Formula & Space group & System & Theory & Remark & Result \\
\hline
CdAlSiO4(OH) & P21/c & (010) surface, from the bulk band edges & ML-HSE & - & IP 7.86 eV \\
tetragonal hafnium zirconium rhodium arsenide (Hf$_3$Zr$_3$RhAs$_2$) & No. 105 & - & ML-r²SCAN & - & predicted energy gap 0.00 eV \\
LaNbSe3 & P4/nmm & - & ML-r²SCAN & - & plasma frequency 3.04 eV \\
rhombohedral HfV$_3$BiP$_2$O$_{15}$ & No. 166 & - & ML-r²SCAN & - & predicted energy gap 1.07 eV \\
tetragonal Sr$_2$BeH$_2$F$_4$ & No. 121 & - & ML-r2SCAN+rVV10 & - & predicted energy gap 5.41 eV \\
orthorhombic Sc-Pd-Ga compound Sc$_2$Pd$_7$Ga$_3$ & No. 69 & - & ML-r²SCAN & - & plasma frequency 3.73 eV \\
triclinic Cs$_4$KPu$_6$AgO$_{24}$ & No. 1 & - & ML-r2SCAN+U & - & predicted energy gap 1.17 eV \\
Sc15Co6As10 & P21/c & As and Co on each other's sites, charge: 0 & ML-r²SCAN & - & total energy change on exchanging the positions of two nearby atoms 2.21 eV \\
trigonal Y$_8$TaTi$_7$Cu$_8$O$_4$ & No. 156 & - & ML-r²SCAN & - & ΔE$_f$ -0.96 eV/atom \\
a-Ba$_{0.5}$Zn$_{0.5}$O$_{0.73}$N$_{0.18}$ on top of Si & - & - & ML-r2SCAN with hybrid band edges, after melting in r2SCAN & this method failed a lab check & electron tunneling barrier 0.33 eV \\
amorphous Ni60Fe12Co13B15 & - & - & ML-r²SCAN & a learned potential made the glass & density ρ 8.40 g/cm3 \\
Sm3Zn & Pnma & (010) surface & ML-RPBE & - & E$_{ad}$ of H using RPBE -0.86 eV \\